Predictions of a model fitted to DFT for known or invented materials (not calculations)

With ML-r2SCAN with HSE06's shift, we obtain for a-Ta₀.₅₄Hf₀.₃₃Ti₀.₁₃O₂.₂₇ (remark: a learned potential made the glass; this method failed a lab check) an estimated band gap energy by the Tauc method of 4.50 eV.
With ML-r2SCAN with HSE06's shift, we obtain for a-ZrHfOxNy (Zr:Hf = 79:21, O:N = 84:16) (remark: a learned potential made the glass; this method failed a lab check) an estimated band gap energy by the Tauc method of 3.79 eV.
With ML-r2SCAN with HSE06's shift, we obtain for a-Nb₀.₅₅Zr₀.₃₇Ba₀.₀₈O₂.₁₉₅ (remark: a learned potential made the glass; this method failed a lab check) an estimated band gap energy by the Tauc method of 4.36 eV.
Calculations on a-Sb₀.₃P₀.₀₆Te₀.₆₄ with ML-r2SCAN with HSE06's shift (remark: a learned potential made the glass; this method failed a lab check) yield an estimated band gap energy by the Tauc method of 0.57 eV.
With ML-r2SCAN with HSE06's shift, we obtain for amorphous Si33Fe32Ti21Al14 oxide (remark: a learned potential made the glass; this method failed a lab check) an estimated band gap energy by the Tauc method of 4.33 eV.
Calculations on a-Si₀.₂₅Se₀.₇S₀.₀₅ with ML-r2SCAN with HSE06's shift (remark: a learned potential made the glass; this method failed a lab check) yield an estimated band gap energy by the Tauc method of 2.05 eV.
Calculations on a-Ta₀.₈₁Ga₀.₁₁Ge₀.₀₈O₂.₃₅ with ML-r2SCAN with HSE06's shift (remark: a learned potential made the glass; this method failed a lab check) yield an estimated band gap energy by the Tauc method of 4.74 eV.
Calculations on a-Ge₀.₄₁Te₀.₄₆Se₀.₁₃ with ML-r2SCAN with HSE06's shift (remark: a learned potential made the glass; this method failed a lab check) yield an estimated band gap energy by the Tauc method of 0.49 eV.
With ML-r2SCAN with HSE06's shift, we obtain for amorphous Cr64Si36 oxide (remark: a learned potential made the glass; this method failed a lab check) an estimated band gap energy by the Tauc method of 3.95 eV.
With ML-r2SCAN with HSE06's shift, we obtain for a-La₀.₄₁Zr₀.₃₆Hf₀.₂₃O₁.₇₉₅ (remark: a learned potential made the glass; this method failed a lab check) an estimated band gap energy by the Tauc method of 5.27 eV.
With ML-r2SCAN with HSE06's shift, we obtain for amorphous Nb95Y5 oxide (remark: a learned potential made the glass; this method failed a lab check) an estimated band gap energy by the Tauc method of 4.16 eV.
Calculations on a-Hf₀.₅Ti₀.₃₃Y₀.₁₇O₁.₉₁₅ with ML-r2SCAN with HSE06's shift (remark: a learned potential made the glass; this method failed a lab check) yield an estimated band gap energy by the Tauc method of 4.35 eV.
Calculations on a-Ge₀.₂₅Sb₀.₂₉Te₀.₄₆ with ML-r2SCAN with HSE06's shift (remark: a learned potential made the glass; this method failed a lab check) yield an estimated band gap energy by the Tauc method of 0.42 eV.
With ML-r2SCAN with HSE06's shift, we obtain for amorphous Ge24S76 (remark: a learned potential made the glass; this method failed a lab check) an estimated band gap energy by the Tauc method of 2.42 eV.
With ML-r2SCAN with HSE06's shift, we obtain for amorphous Ta40Y25Sr20Sc15 oxide (remark: a learned potential made the glass; this method failed a lab check) an estimated band gap energy by the Tauc method of 5.11 eV.
Calculations on amorphous Si81Ca19 oxide with ML-r2SCAN with HSE06's shift (remark: a learned potential made the glass; this method failed a lab check) yield an estimated band gap energy by the Tauc method of 6.87 eV.